Predictions of a model fitted to DFT for real and hypothetical materials:

Fe3Ni2Cu3 (space group P4/mmm) | ML-r2SCAN meta-GGA | mean acoustic wave velocity 3.12 km/s
Ti3Mg2Al (space group P4/mmm) | ML-r2SCAN meta-GGA | mean acoustic wave velocity 4.41 km/s
Sr3InO (space group P63/mmc) | ML-r2SCAN meta-GGA | mean acoustic wave velocity 1.89 km/s
NiPd2Cu2 (space group C2/m) | ML-r2SCAN meta-GGA | mean acoustic wave velocity 2.54 km/s
N5H3AlO3 (space group P21/c) | ML-r2SCAN+rVV10 | mean acoustic wave velocity 3.53 km/s
C3H15Cl3MnNO3As (space group P21) | ML-r2SCAN+rVV10 | mean acoustic wave velocity 2.45 km/s
CrRe4Ir (space group Cmmm) | ML-r2SCAN meta-GGA | mean acoustic wave velocity 3.54 km/s
Y2Pd3Zn (space group R-3m) | ML-r2SCAN meta-GGA | mean acoustic wave velocity 2.51 km/s
Y4Hf6Ga10Sn2Rh3 (space group P-6m2) | ML-r2SCAN meta-GGA | mean acoustic wave velocity 2.94 km/s
Sr2Mo2O5 (space group Pbam) | ML-r2SCAN meta-GGA | mean acoustic wave velocity 3.75 km/s
Th4Ga7B3C5 (space group R3m) | ML-r2SCAN meta-GGA | mean acoustic wave velocity 3.44 km/s
Rb2Ca3TlI9 (space group C2/c) | ML-r2SCAN+U+rVV10 | mean acoustic wave velocity 1.41 km/s
NaTl5Ag4S10 (space group Pbam) | ML-r2SCAN+rVV10 | mean acoustic wave velocity 1.87 km/s
Ba3Zr2S7 (space group P21/m) | ML-r2SCAN meta-GGA | mean acoustic wave velocity 2.73 km/s
BaMnV2O8 (space group P-3) | ML-r2SCAN+U | mean acoustic wave velocity 3.27 km/s
Cu2Si2Te2As2S7 (space group Cc) | ML-r2SCAN meta-GGA | mean acoustic wave velocity 2.29 km/s
PrU2Al2InNi3 (space group P-3m1) | ML-r2SCAN meta-GGA | mean acoustic wave velocity 2.49 km/s
C4H3CuI2N2 (space group P21/c) | ML-r2SCAN+rVV10 | mean acoustic wave velocity 1.48 km/s
ReMnGe2 (space group C2/m) | ML-r2SCAN meta-GGA | mean acoustic wave velocity 3.14 km/s
MgCrSi (space group Pnma) | ML-r2SCAN meta-GGA | mean acoustic wave velocity 4.28 km/s
Mg2ZrScZn7Ir6 (space group R-3m) | ML-r2SCAN meta-GGA | mean acoustic wave velocity 2.58 km/s
NbO(VO4) (space group Pnma) | ML-r2SCAN meta-GGA | mean acoustic wave velocity 4.06 km/s
Sr4InSnBi10 (space group Cm) | ML-r2SCAN+rVV10 | mean acoustic wave velocity 1.41 km/s
CsRbZrO3 (space group C2/c) | ML-r2SCAN meta-GGA | mean acoustic wave velocity 2.21 km/s
Li4Ir2SnGe (space group P-6m2) | ML-r2SCAN meta-GGA | mean acoustic wave velocity 2.44 km/s
HfZr2N3 (space group Immm) | ML-r2SCAN meta-GGA | mean acoustic wave velocity 4.61 km/s
MnCu6Ga (space group P4/mmm) | ML-r2SCAN meta-GGA | mean acoustic wave velocity 2.73 km/s
TiPt3B (space group Pm-3m) | ML-r2SCAN meta-GGA | mean acoustic wave velocity 2.04 km/s
Ti4GeCu7 (space group Pm) | ML-r2SCAN meta-GGA | mean acoustic wave velocity 3.20 km/s
Ba2Pd17 (space group R-3m) | ML-r2SCAN meta-GGA | mean acoustic wave velocity 2.21 km/s
La2RhAgBi4 (space group P-4m2) | ML-r2SCAN+rVV10 | mean acoustic wave velocity 1.72 km/s
RhTe2 (space group C2/m) | ML-r2SCAN meta-GGA | mean acoustic wave velocity 2.53 km/s